Values estimated by a neural network for real and hypothetical materials (not first-principles results).

[ML-DFT (r2SCAN)] trigonal Sr₂TeCl₂ in P3̄m1, (011̄3) surface: ionisation energy = 5.05 eV